Within ML-r2SCAN+rVV10, glassy Si$_{0.42}$B$_{0.42}$P$_{0.16}$O$_{1.87}$ (remark: a learned potential made the glass) is found to have a density (d) of 2.13 g/cc. glassy In$_{0.65}$Sn$_{0.27}$Si$_{0.08}$O$_{1.675}$ was studied in ML-r2SCAN+rVV10 (remark: a learned potential made the glass), where its density (d) equals 6.47 g/cc. Within ML-r2SCAN+rVV10, glassy aluminum hafnium oxynitride (Hf/(Al+Hf) = 0.22, N/(N+O) = 0.85) (remark: a learned potential made the glass) is found to have a density (d) of 5.07 g/cc. glassy Si$_{0.84}$Ca$_{0.1}$P$_{0.06}$O$_{1.93}$ was studied in ML-r2SCAN+rVV10 (remark: a learned potential made the glass), where its density (d) equals 2.33 g/cc. glassy La$_{0.71}$Si$_{0.23}$Hf$_{0.06}$O$_{1.645}$ was studied in ML-r2SCAN+rVV10 (remark: a learned potential made the glass), where its density (d) equals 5.80 g/cc. Within ML-r2SCAN+rVV10, amorphous Ge33Sb39Te28 (remark: a learned potential made the glass) is found to have a density (d) of 5.78 g/cc. glassy La$_{0.87}$Ti$_{0.13}$O$_{1.57}$ was studied in ML-r2SCAN+rVV10 (remark: a learned potential made the glass), where its density (d) equals 6.02 g/cc. Within ML-r2SCAN+rVV10, amorphous Zn71P15Sn9Ga5 oxide (remark: a learned potential made the glass) is found to have a density (d) of 5.13 g/cc.